A (11-22)-oriented surface of Cd8TeSe7 (P3121) was studied in ML-r2SCAN, where its surface energy γ equals 0.36 J/m².

A (001)-oriented surface of MnNBr3 (C2/m) was studied in ML-r2SCAN+U, where its surface energy γ equals 0.03 J/m².

A (201)-oriented surface of Y3SrO2N2 (C2/m) was studied in ML-r2SCAN, where its surface energy γ equals 1.02 J/m².

A (001)-oriented surface of Pd26Cu4Fe3Nb6 (P2/m) was studied in ML-r2SCAN, where its surface energy γ equals 1.63 J/m².

A (20-1)-oriented surface of Al3KTe5 (C2/m) was studied in ML-r2SCAN, where its surface energy γ equals 0.16 J/m².

A (010)-oriented surface of Ni7Ti3P4 (C2/m) was studied in ML-r2SCAN, where its surface energy γ equals 2.07 J/m².

Within ML-r2SCAN+rVV10, the (10-2) surface of ScCuSSe (P21/c) is found to have a surface energy γ of 0.62 J/m².

A (100)-oriented surface of cobalt rhodium oxide (CoRh2O4) (Fd-3m) was studied in ML-r2SCAN+U, where its surface energy γ equals 1.78 J/m².